Estimates, from a fitted model

Table. ML-estimated band gap [eV].
Cl14CrNa5Pd2Rb2 = 1.7
Mg2Sn2AsP3 = 1.8
Tl9TbO6 (thallium terbium oxide) = 1.5
HoMn0.4Ag0.6S3 (holmium manganese silver sulfide) = 1.4
K2LiScI6 (potassium lithium scandium iodide) = 2.9
Ca3PbO4 (calcium lead oxide) = 3.3
LuTlS2 (lutetium thallium sulfide) = 1.9
Pr1.03P0.97O0.3 = 0.8
phosphenic fluoride = 8.1
Mg3F3YS3 = 3.7
Rb2NbO3F = 3.8
Cs0.39In0.45Ag0.26Br2 = 3.3
Cs2Zr2Mn2S7N8 = 2.0
CdBrCl = 5.0
CuCoS2O8 = 2.9
ZnTmCuS3 = 2.4
Ag0.59Al0.575Ge0.294Si0.126S2 = 3.1
Al0.3Ga0.7InP2 (aluminum gallium indium phosphide) = 2.1
RbCaTe3Ga = 1.8
K3BrO4 = 4.8
NaLiHgS2 (sodium lithium mercury sulfide) = 2.2
Al2Se6SiAg2 = 2.7
HgIO = 2.1
RbSb3Se2O12 = 3.8
CrIn0.92Ga0.08S (chromium indium gallium sulfide) = 0.71
Zn2Ge (zinc germanide) = 0.71
RbEuPS4 = 2.3
In0.2Al0.8As = 2.2
K8RbVN4O17 = 3.3
Ag2SrGeSe4 (I-42m, tetragonal) = 1.4
CrNb2FO5 = 1.0
KAsS2 = 2.2